MgGaF$_5$ (space group C2/c, No. 15), (11$\bar{1}$) slab, from the bulk band edges by ML-HSE06 -> IP 11.41 eV
Mn3TcO4F2 (space group Pnma), (100) surface, from the bulk band edges by ML-r²SCAN+U -> IP 5.08 eV
Bi$_2$MgO$_4$ (space group P4$_2$/mbc, No. 135), (100) slab, from the bulk band edges by ML-HSE06 -> IP 6.70 eV
AgZnInSe$_3$ (space group Cm, No. 8), (10$\bar{1}$) slab, from the bulk band edges by ML-HSE06 -> IP 5.74 eV